Surrogate-model predictions

formula & theory & remark & separation work [J/m^2] \\
\hline
Nb₂C(100) on top of SrCaGe(101) & ML-estimated r²SCAN+rVV10 & this method failed a lab check: work of separation & 2.1 \\
Co₂MnSn(100) on top of GaAs(100) & ML-estimated r²SCAN+rVV10 & this method failed a lab check: work of separation & 3.1 \\
Cu(100) on top of VB(010) & ML-estimated r²SCAN+rVV10 & - & 3.6 \\
cubic LaAlO₃(110) on top of InAs(110) & ML-estimated r²SCAN+rVV10 & - & 0.5 \\
Pr(0001) on top of AgYTe₂(100) & ML-estimated r²SCAN+rVV10 & this method failed a lab check: work of separation & 1.5 \\
MnIr(101) on top of ZnCN₂(100) & ML-estimated r²SCAN+rVV10 & this method failed a lab check: work of separation & 1.3 \\
Fd-3m Ge(110) on Fm-3m Li2Te(111) & ML-estimated r²SCAN+rVV10 & - & 0.5 \\
AlB2-type YSi₂(112̄0) on top of RbSmO₂(0001) & ML-estimated r²SCAN+rVV10 & this method failed a lab check: work of separation & 0.3 \\
Ti₅Se₄(110) on top of MgTe₂(100) & ML-estimated r²SCAN+rVV10 & this method failed a lab check: work of separation & 0.5 \\
Ti₅Si₄(001) on top of K₂PdCl₄(001) & ML-estimated r²SCAN+rVV10 & this method failed a lab check: work of separation & 2 \\
RbI(110) on top of YAlO₃(100) & ML-estimated r²SCAN+rVV10 & - & 0.8 \\
TiAlN₂(001) [rock salt (100)] on top of Nb₂GaC(101̄0) & ML-estimated r²SCAN+rVV10 & - & 1.9 \\
P21/c LaTaO4(100) on Pnma Na2S5(110) & ML-estimated r²SCAN+rVV10 & - & 0.5 \\
GaSe(0001) (P6₃/mmc) on top of cubic GaN(111)A & ML-estimated r²SCAN+rVV10 & - & 0.2 \\
Fm-3m NdS(100) on P63/mmc NiAs(10-10) & ML-estimated r²SCAN+rVV10 & - & 1.4 \\
BaS(100) on top of HfO₂(001) (Pbca) & ML-estimated r²SCAN+rVV10 & - & 1 \\
R-3m Ge4As2Te7(0001) on P-3m1 SrZn2P2(0001) & ML-estimated r²SCAN+rVV10 & - & 0.5 \\
Pnnm PtO2(100) on P42/mnm CoF2(100) & ML-estimated r²SCAN+rVV10 & - & 2.5 \\
SrNbO₃(101) on top of Ag(100) & ML-estimated r²SCAN+rVV10 & - & 1.4 \\
RbI(100) on top of Ca₄Bi₂O(001) & ML-estimated r²SCAN+rVV10 & - & 0.2 \\
LiF(100) on top of AgScO₂(011̄2) & ML-estimated r²SCAN+rVV10 & - & 0.6 \\
BaMoO₃(111) on top of Sb₂Te(0001) & ML-estimated r²SCAN+rVV10 & - & 1.4 \\
Zr₃O(0001) on top of Sr₂Nb₂O₇(010) & ML-estimated r²SCAN+rVV10 & this method failed a lab check: work of separation & 2.7 \\
tetragonal YSi₂(001) on top of ZnSe₂(100) & ML-estimated r²SCAN+rVV10 & this method failed a lab check: work of separation & 1.8 \\